Surrogate-model predictions

wurtzite GaN (space group P63mc), Ta on Ga's site next to Zn on Ga's site / estimated hybrid DFT (HSE06) (remark: shallow levels aren't counted) / (0/+1) CTL above the VBM: 2.96 eV
low quartz (silica), Cuᵢ-Oᵢ / ML-predicted hybrid DFT (HSE06) (remark: shallow levels aren't counted) / (0/+1) CTL above the VBM: 2.85 eV